Estimates, from a fitted model

compound | ML-estimated band gap [electron-volts]
Er0.57Dy0.43VO4, 3.61
Gd4Se3O4, 1.81
OsAsSe, 0.99
Rb2HgTe2(H2O)2, 1.92
PrTi3N5, 1.03
Cs2Hf0.8Zr0.2Br6, 3.84
Fe2.51Al0.26O3.97Zn0.03 (Fd-3m), 2.12
Ag0.05Li0.95GaS2 (P-3m1), 3.78